Surrogate-model predictions for materials that may not exist (not calculations)

MnNi<sub>3</sub>Al<sub>2</sub> intermetallic in No. 164; ML-r²SCAN; ω<sub>p</sub>: 5.30 eV
La<sub>2</sub>Sc<sub>3</sub>GaP<sub>12</sub>Pt<sub>8</sub> in No. 11; ML-r²SCAN; ω<sub>p</sub>: 2.54 eV
Mn<sub>2</sub>Pd<sub>2</sub>Au<sub>3</sub> intermetallic in No. 12; ML-r²SCAN; ω<sub>p</sub>: 4.46 eV
MgSiTiIn in No. 216; ML-r²SCAN; ω<sub>p</sub>: 3.80 eV
PrRh2Si2 in I4/mmm; ML-r²SCAN; ω<sub>p</sub>: 4.22 eV
hafnium magnesium antimonide HfMg<sub>2</sub>Sb in No. 123; ML-r²SCAN; ω<sub>p</sub>: 4.96 eV
TaV<sub>2</sub>Ga intermetallic in No. 123; ML-r²SCAN; ω<sub>p</sub>: 2.42 eV
YSc<sub>15</sub>Al<sub>2</sub>Ni<sub>3</sub>Pt<sub>6</sub> in No. 115; ML-r²SCAN; ω<sub>p</sub>: 1.96 eV